Estimated by a model fitted to DFT

{"formula": "bcc Cs(110) on top of B2 ErMg(100)", "xc": "ML-estimated r2SCAN+rVV10", "work of separation [J/m²]": 0.59}
{"formula": "orthorhombic Si2CN4(100) on top of tetragonal CuGaTe2(110)", "xc": "ML-estimated r2SCAN+rVV10", "work of separation [J/m²]": 0.47}
{"formula": "orthorhombic Cu3Ge(001) on top of rhombohedral Bi2GeTe4(0001)", "xc": "ML-estimated r2SCAN+rVV10", "remark": "this method failed a lab check: work of separation", "work of separation [J/m²]": 0.76}
{"formula": "rhombohedral AgInO2(01-12) on top of hexagonal GaN(10-10)", "xc": "ML-estimated r2SCAN+rVV10", "work of separation [J/m²]": 1.39}
{"formula": "F-43m BN(110) on Fm-3m Cs2PtCl6(110)", "xc": "ML-estimated r2SCAN+rVV10", "work of separation [J/m²]": 0.31}
{"formula": "tetragonal Sr3SiO5(110) on top of hexagonal Na3Sb(10-10)", "xc": "ML-estimated r2SCAN+rVV10", "work of separation [J/m²]": 1.31}
{"formula": "rhombohedral Al2O3(0001) on top of trigonal CaCd2Sb2(0001)", "xc": "ML-estimated r2SCAN+rVV10", "work of separation [J/m²]": 1.45}
{"formula": "cubic Pd3Sn(100) on top of tetragonal CuAl2(101)", "xc": "ML-estimated r2SCAN+rVV10", "work of separation [J/m²]": 3.94}
{"formula": "cubic LiCl(100) on top of tetragonal Bi2O2Te(112)", "xc": "ML-estimated r2SCAN+rVV10", "work of separation [J/m²]": 0.33}
{"formula": "Pnnm NiSb2(010) on Fm-3m Cu(100)", "xc": "ML-estimated r2SCAN+rVV10", "work of separation [J/m²]": 1.87}
{"formula": "tetragonal WSi2(001) on top of orthorhombic PbCl2(001)", "xc": "ML-estimated r2SCAN+rVV10", "remark": "this method failed a lab check: work of separation", "work of separation [J/m²]": 0.65}
{"formula": "P-3m1 Sc2C(01-11) on Fd-3m PrMg2(110)", "xc": "ML-estimated r2SCAN+rVV10", "work of separation [J/m²]": 1.84}